Machine-learning estimates (not first-principles results).

## Cs4Te2PtS (#1)
ML-HSE results
predicted spin-orbit-corrected direct band-gap energy: 2.14 eV

## Cs2TiBr2Cl4 (#139)
ML-HSE results
predicted spin-orbit-corrected direct band-gap energy: 2.98 eV

## Rb2MgTe2 (#72)
ML-r2SCAN+rVV10 results
predicted spin-orbit-corrected direct band-gap energy: 2.76 eV

## Sr3Ca6Zr2Ti4N14 (#1)
ML-r²SCAN results
predicted spin-orbit-corrected direct band-gap energy: 1.96 eV

## YTaCo2Bi2 (Pmn21)
ML-r²SCAN results
predicted spin-orbit-corrected direct band-gap energy: 0.95 eV

## Ra4GeSiS8 (#2)
ML-HSE results
predicted spin-orbit-corrected direct band-gap energy: 3.58 eV

## In2Si3Sn4O17 (I-4)
ML-r²SCAN results
predicted spin-orbit-corrected direct band-gap energy: 2.77 eV

## NaHI2 (#160)
ML-r2SCAN+rVV10 results
predicted spin-orbit-corrected direct band-gap energy: 3.69 eV